ML-r²SCAN shifted to the HSE06 gap gives La2ScTlO6 (P21/c) a refractive index at long wavelengths of 2.14.
ML-r²SCAN shifted to the HSE06 gap predicts that Ba3SnO5 (C2/m) has a refractive index at long wavelengths of 1.93.